Machine-learning estimates, not calculations

ML-predicted r²SCAN+rVV10 predicts that dysprosium dihydride (111) on a zirconium diboride (10-11) substrate has a work of separation of 2.17 J/m².
ML-predicted r²SCAN+rVV10 predicts that scandium diboride (0001) on a titanium diantimonide (101) substrate has a work of separation of 2.8 J/m².
ML-predicted r²SCAN+rVV10 gives Ti5Se4 (110) on a SrMg2N2 (10-11) substrate (remark: this method failed a lab check: work of separation) a work of separation of 1.28 J/m².
ML-predicted r²SCAN+rVV10 gives copper (111) on a Nb5Ge3 (101) substrate a work of separation of 3.05 J/m².
ML-predicted r²SCAN+rVV10 predicts that lanthanum monosulfide (100) on a Ta2Ni (110) substrate has a work of separation of 2.77 J/m².
ML-predicted r²SCAN+rVV10 predicts that calcium molybdate (001) on a potassium tetrafluoroaluminate (001) substrate has a work of separation of 0.25 J/m².
ML-predicted r²SCAN+rVV10 gives Cmcm YSi(001) on Pmmn TaNi3(010) a work of separation of 3.59 J/m².
ML-predicted r²SCAN+rVV10 gives monoclinic bismuth vanadate (11-1) on a calcium pyrovanadate (001) substrate a work of separation of 0.64 J/m².
ML-predicted r²SCAN+rVV10 gives scandium monoselenide (100) on a zirconium pentatelluride (010) substrate a work of separation of 0.61 J/m².
ML-predicted r²SCAN+rVV10 predicts that P6/mmm YGa2(0001) on F-43m GaAs(111)B (remark: this method failed a lab check: work of separation) has a work of separation of 3.11 J/m².
ML-predicted r²SCAN+rVV10 predicts that Fm-3m TbAs(100) on P42/mnm MgF2(101) (remark: this method failed a lab check: work of separation) has a work of separation of 0.63 J/m².
ML-predicted r²SCAN+rVV10 gives Pt2Ge (10-10) on a trititanium aluminide (0001) substrate a work of separation of 4.59 J/m².
ML-predicted r²SCAN+rVV10 predicts that pentatantalum trisilicide (110) on a MgCu2 (110) substrate has a work of separation of 3.78 J/m².
ML-predicted r²SCAN+rVV10 gives I4/m Zr5Te4(110) on P42/mnm RuO2(110) a work of separation of 2.41 J/m².
ML-predicted r²SCAN+rVV10 gives nickel subsulfide (21-31) on a silver aluminum telluride (110) substrate (remark: this method failed a lab check: work of separation) a work of separation of 0.39 J/m².
ML-predicted r²SCAN+rVV10 gives CoPt (001) on a Ba3In2O6 (001) substrate (remark: this method failed a lab check: work of separation) a work of separation of 0.99 J/m².